# Estimates from a network trained on simulations for possibly hypothetical materials (not simulated directly)

Compound; Space group; System; Theory; Remark; Result
RbLu7Mn3P2S18; P2, #3; -; ML-HSE06; -; high-frequency dielectric constant 5.40
Er4(Se4O10)(SO4)4; P-1, #2; -; ML-r2SCAN; -; conduction-band effective mass 3.5 mₑ
Cu2MnFeIn2O8; P2_1/m, #11; -; ML-r²SCAN+U and HSE06; -; high-frequency dielectric constant 5.05
Ni; P4_132, #213; silicon dissolved at low concentration; ML-r2SCAN; -; heat of solution ΔH_sol from the pure element -1.52 eV
Ir(111) on MgWO4(−111) (wolframite structure); -; -; ML-r²SCAN+rVV10; this method failed a lab check; ideal work of separation 1.00 J/m^2
intermetallic Ti3PdZn8; Cmcm, #63; -; ML-r2SCAN; -; predicted band-gap energy 0.00 eV
AgAlSeS; P-3m1, #164; -; ML-r²SCAN+rVV10; -; predicted band-gap energy 1.48 eV
LaIr2 on CdS(0001); -; -; ML-r2SCAN; -; interface energy per unit area -0.74 J/m^2
Hf4InAlC2; Pmma; (011) surface; ML-r2SCAN; -; γ_surf 1.99 J/m^2
Si with an a-Al0.8B0.2O1.5 overlayer; -; -; ML-r²SCAN with hybrid band edges; "a learned potential made the glass; this method failed a lab check"; conduction band discontinuity (Al0.8B0.2O1.5 relative to Si) 1.84 eV
amorphous SiO2/HfO2 gate stack with 75% Ca–25% Sc oxide dipole layer; -; -; ML-r2SCAN; "a learned potential made the glass; this method failed a lab check; the HfO2 is largely crystalline"; Vth change -0.694 V
Ibam SiS2(010)/I4/mmm Ba2ZrO4(001); -; -; ML-r²SCAN+rVV10 with HSE06 band edges; -; valence band offset (SiS2 relative to Ba2ZrO4) -1.98 eV
Ca2Mn3CrRu2; P-4m2; -; ML-r2SCAN; -; bulk modulus 69 GPa
Fd-3m YIr2(100) on P-4m2 CdZnTe2(001) [zincblende (100)]; -; -; ML-r²SCAN+rVV10 with HSE06 band edges; this method failed a lab check; n-type barrier height 0.72 eV
Pnma Sb2Se3(100)/I4_1/a SrWO4(001); -; -; ML-r²SCAN+rVV10 with HSE06 band edges; -; valence band offset (Sb2Se3 relative to SrWO4) 2.76 eV
Al0.8125Ga0.1875Sb/Cd0.0625Mg0.9375S0.5Te0.5 on GaSb(110); -; -; ML-HSE06 with spin–orbit coupling; this method failed a lab check; conduction band offset (Cd0.0625Mg0.9375S0.5Te0.5 relative to Al0.8125Ga0.1875Sb) -0.22 eV
intermetallic Np2Pd2In; P4/mbm, #127; -; ML-r2SCAN; -; ΔHf -0.58 eV per atom
P-3m1 SnSe2(0001)/Pnma TaNbO5(010); -; -; ML-r²SCAN+rVV10 with HSE06 band edges; -; valence band offset (SnSe2 relative to TaNbO5) 2.06 eV
Ni2Ge/Si(001) Schottky junction, with Au segregated at the interface; -; -; ML-r²SCAN with HSE06 band edges; this method failed a lab check; n-type barrier height 0.59 eV
Bi2Si3O9; P6_3/m, #176; -; ML-HSE06; -; predicted band-gap energy 5.16 eV
TeCu2P2; P-3m1; neutral P vacancy, P-rich; ML-r2SCAN; -; E_f 0.82 eV
PbSnO3/LaAl0.5Y0.5O3 heterojunction (substrate: PbHfO3(001)); -; -; an ML model of a dielectric-dependent hybrid with spin–orbit coupling; this method failed a lab check; valence band offset (PbSnO3 relative to LaAl0.5Y0.5O3) 0.59 eV
glassy Mg0.47Na0.32Si0.21Ox; -; -; ML-r2SCAN; a learned potential made the glass; static dielectric constant 8.0
(TiF3)(BF4); I23, #197; (110) facet; ML-r²SCAN+rVV10; -; ionization energy 10.27 eV
lanthanum magnesium iodide (LaMgI5); Cmcm, #63; -; ML-r²SCAN+rVV10; -; conduction-band effective mass 2.03 mₑ
Ti7Cr4Cu2O20; Cc; -; ML-GW (G0W0@HSE06); -; predicted band-gap energy 1.78 eV
magnesium aluminum tin nitride (MgAl2SnN4); I-4, #82; -; ML-DD-r²SCANH with spin-orbit coupling; -; predicted band-gap energy 4.10 eV
amorphous Ge28Si5Te67; -; -; an ML model of a learned potential; -; ρ 5.15 g/cm^3
Zn3TeSe2; Cc, #9; Li replacing Zn; ML-DD-RSH-CAM; further charges may be stable; (−1/0) CTL above the VBM 0.09 eV
Ru2Si/GaN(000-1) Schottky junction; -; -; ML-r²SCAN with HSE06 band edges; this method failed a lab check; n-type barrier height 0.78 eV
amorphous Hf69Mg31 oxide; -; -; ML-r²SCAN+rVV10; a learned potential made the glass; E 146 GPa
TmGeTe3; P-31m, #162; -; ML-r²SCAN and r²SCAN+rVV10; -; low-frequency dielectric constant 12.8